# ML estimates for known or invented materials (not first-principles results)

When CoAl (110) on X1 oxyorthosilicate-structured La₂SiO₅ (100) is calculated with ML-r2SCAN+rVV10 with HSE06 band edges, the Schottky barrier to the conduction band is 2.69 eV.